Estimates for ideal, clean interfaces

ML-predicted r2SCAN+rVV10 run on CuAu (101) [P4/mmm]/Ag (110) [Fm-3m] interface finished: work of separation = 2.2 J/m²
ML-predicted r2SCAN+rVV10 run on Co (100) [Fm-3m]/MoN (10-10) [P6_3mc] interface finished: work of separation = 4 J/m²
ML-predicted r2SCAN+rVV10 run on TaGe2 (10-10) [P6_222]/Ta (110) [Im-3m] interface finished: work of separation = 4.1 J/m²
ML-predicted r2SCAN+rVV10 run on TaN (11-20) [P-62m]/TiAlN2 (001) [P4/mmm] [rock salt (100)] interface finished: work of separation = 3.9 J/m²
ML-predicted r2SCAN+rVV10 run on Zn3Mo2O9 (001) [P2_1/m]/InSe (0001) [R3m] interface finished: work of separation = 0.3 J/m²
ML-predicted r2SCAN+rVV10 run on Mo3Te4 (01-12) [R-3]/SiO2 (100) [P4_12_12] interface (remark: this method failed a lab check: work of separation) finished: work of separation = 1.3 J/m²
ML-predicted r2SCAN+rVV10 run on Nb (110) [Im-3m]/Pd2Si (10-10) [P-62m] interface finished: work of separation = 4 J/m²
ML-predicted r2SCAN+rVV10 run on Pt (111) [Fm-3m]/InGaP2 (112) [P-4m2] [zincblende (110)] interface (remark: this method failed a lab check: work of separation) finished: work of separation = 2.9 J/m²
ML-predicted r2SCAN+rVV10 run on WSi2 (001) [I4/mmm]/Co (110) [Fm-3m] interface finished: work of separation = 4.2 J/m²
ML-predicted r2SCAN+rVV10 run on CoSi2 (110) [Fm-3m]/Te (10-10) [P3_121] interface (remark: this method failed a lab check: work of separation) finished: work of separation = 1.1 J/m²
ML-predicted r2SCAN+rVV10 run on Y2C (0001) [R-3m]/LiGa (111) [Fd-3m] interface finished: work of separation = 1.4 J/m²
ML-predicted r2SCAN+rVV10 run on B6O (0001) [R-3m]/CaGeN2 (101) [I-42d] interface finished: work of separation = 2.4 J/m²
ML-predicted r2SCAN+rVV10 run on ZnRh2O4 (100) [Fd-3m]/ZnGa2O4 (100) [Fd-3m] interface finished: work of separation = 4.8 J/m²
ML-predicted r2SCAN+rVV10 run on Ni3Si (100) [Pm-3m]/BaS3 (001) [P-42_1m] interface (remark: this method failed a lab check: work of separation) finished: work of separation = 3.5 J/m²
ML-predicted r2SCAN+rVV10 run on RuO2 (110)–Co (0001) interface (remark: this method has passed no lab check, and failed one on pairs that react) finished: work of separation = 2.8 J/m²
ML-predicted r2SCAN+rVV10 run on HgPo (110) [Fm-3m]/BN (0001) [P6_3/mmc] interface (remark: this method failed a lab check: work of separation) finished: work of separation = 0.4 J/m²
ML-predicted r2SCAN+rVV10 run on LaRh2 (100) [Fd-3m]/NbPd3 (001) [I4/mmm] interface finished: work of separation = 4.5 J/m²
ML-predicted r2SCAN+rVV10 run on ZrAl3 (101) [I4/mmm]/Li3As (10-10) [P6_3/mmc] interface (remark: this method failed a lab check: work of separation) finished: work of separation = 1.2 J/m²
ML-predicted r2SCAN+rVV10 run on YB2 (10-11) [P6/mmm]/La4Ti3O12 (0001) [R-3] interface (remark: this method failed a lab check: work of separation) finished: work of separation = 1.8 J/m²
ML-predicted r2SCAN+rVV10 run on P63/mmc PtSn(10-10) on Fm-3m TiN(100) finished: work of separation = 1.1 J/m²
ML-predicted r2SCAN+rVV10 run on NiTe2 (0001) [P-3m1]/Sr3Ti2O7 (001) [I4/mmm] interface (remark: this method failed a lab check: work of separation) finished: work of separation = 0.4 J/m²
ML-predicted r2SCAN+rVV10 run on Y2BiO2 (103) [I4/mmm]/Mo3B2 (201) [P4/mbm] interface finished: work of separation = 2 J/m²
ML-predicted r2SCAN+rVV10 run on BaF2 (111) [Fm-3m]/ZnGeO3 (0001) [R-3] interface finished: work of separation = 0.6 J/m²
ML-predicted r2SCAN+rVV10 run on I4/mmm Sr4As2O(001) on P41212 SiO2(001) finished: work of separation = 2.9 J/m²
ML-predicted r2SCAN+rVV10 run on NaMgF3 (001) [Pnma]/GaSb (110) [F-43m] interface finished: work of separation = 0.3 J/m²
ML-predicted r2SCAN+rVV10 run on HfRu (110) [Pm-3m]/GaP (110) [F-43m] interface (remark: this method failed a lab check: work of separation) finished: work of separation = 2.8 J/m²
ML-predicted r2SCAN+rVV10 run on CoGa (110) [Pm-3m]/Cs2HgO2 (110) [I4/mmm] interface (remark: this method failed a lab check: work of separation) finished: work of separation = 0.6 J/m²
ML-predicted r2SCAN+rVV10 run on rutile-structured SiO2 (110)–Al (111) interface (remark: this method failed a lab check: a work of adhesion's change between two substrates) finished: work of separation = 0.8 J/m²
ML-predicted r2SCAN+rVV10 run on La2O2S (0001) [P-3m1]/GeS (001) [Pnma] interface finished: work of separation = 0.5 J/m²
ML-predicted r2SCAN+rVV10 run on TiW (110) [Fd-3m] [bcc (110)]/TiO2 (110) [P4_2/mnm] interface (remark: this method failed a lab check: work of separation) finished: work of separation = 2.9 J/m²
ML-predicted r2SCAN+rVV10 run on VN (100) [Fm-3m]/HfTe2 (0001) [P-3m1] interface finished: work of separation = 0.7 J/m²
ML-predicted r2SCAN+rVV10 run on Xe (111) [Fm-3m]/Ag5SbS4 (110) [Cmc2_1] interface finished: work of separation = 0.2 J/m²